Surrogate-model predictions

ML-predicted DFT-r2SCAN run on monoclinic hafnium oxide, W diffusing interstitially, q=+3 finished: migration barrier = 2.88 eV
ML-estimated DFT-HSE06 run on 3C-SiC in F-43m, O on C's site next to Ti on C's site finished: complex binding energy (positive means attraction) for (O_C–Ti_C)^{2+} from O_C^{2+} + Ti_C^{0} = 0.64 eV